Values estimated by a neural network (not first-principles results):

Cu₃Ta–amorphous zirconia interface by ML-DFT (r2SCAN) (remark: a learned potential made the glass; this method failed a lab check) → effective work function 4.01 eV
Sc3HfSi4O13N in P2/m, (10-1) surface, from the bulk band edges by ML-hybrid DFT (HSE06) → ionization energy 7.77 eV
amorphous In56Mg28Al16 oxynitride with 23% N by ML-hybrid DFT (HSE06) (remark: a learned potential made the glass) → predicted gap with tail states 2.86 eV
actinium(110) (Fm3̄m) contact to bismuth oxyselenide (103) (I4/mmm) by ML-r2SCAN+rVV10 with HSE06 band edges (remark: this method failed a lab check) → electron barrier -0.57 eV
gallium arsenide/GaAs₀.₃₇₅P₀.₆₂₅ interface (substrate: Al₀.₆₈₇₅Ga₀.₃₁₂₅P(110)) by ML-HSE06 + spin-orbit coupling (remark: this method failed a lab check) → electron barrier from the first layer into the second 0.19 eV
Rh3Bi2S in I4/mmm, (103) surface by ML-DFT (r2SCAN) → work function 4.32 eV
Li₆Te₂S in I4/mmm by ML-DFT (r2SCAN) → electronic permittivity by r2SCAN 4.72
Tl3TaS4 in I-43m by ML-HSEsol (remark: without LO-TO splitting) → top optical phonon 436 cm-1
LaYS₄ in P2₁, Cl_S, at the defect's most favorable μ limit by ML-r2SCAN with HSE06 band edges (remark: further charges may be stable) → formation energy with Fermi level in mid gap 0.68 eV
Gd5In3O in I4/mcm, neutral O vacancy, O-rich by ML-DFT (r2SCAN) → defect formation energy 6.42 eV
crystalline TiCdC₂–amorphous hafnium oxide interface by ML-DFT (r2SCAN) (remark: a learned potential made the glass; this method failed a lab check) → effective work function 3.94 eV
amorphous Al-Mg-P-O (cation ratio Al:Mg:P = 75:17:8) by ML-DFT (r2SCAN) (remark: a learned potential made the glass) → static dielectric constant 8.0
Cs₂RbSbBi₂ in Ibam by ML-hybrid DFT (HSE06) → predicted band gap 0.60 eV
amorphous Si₂₄.₈Al₈.₅Y₅.₄O₄₂.₂N₁₉ by ML-hybrid DFT (HSE06) (remark: a learned potential made the glass) → predicted gap with tail states 4.58 eV
amorphous Si-B-P-O (cation ratio Si:B:P = 61:29:10) by ML-r2SCAN+rVV10 (remark: a learned potential made the glass) → Young's modulus 49.0 GPa
ZrNb₂C₃ in P3̄m1, (101̄2) face by ML-RPBE → adsorption energy of O by RPBE 0.05 eV